Calculated results with some random noise added

Q: What does approximate HSE06 give for a complex of substitutional Si on the Al site and the C_Al substitutional defect at nearest-neighbour separation in α-Al2O3 in R-3c (remark: C_Al–Si_Al(-2) has rearranged away from the named sites; the host may rearrange around C_Al–Si_Al(-2); the host may rearrange around C_Al(-3))?
A: The complex binding energy, C_Al(-3) + Si_Al(+1) → C_Al–Si_Al(-2) is 1.82 eV.

Q: What does approximate HSE06 give for Mg on Zr's site next to N on O's site in monoclinic ZrO2?
A: The ε(+2/+1) − E_V is 1.54 eV.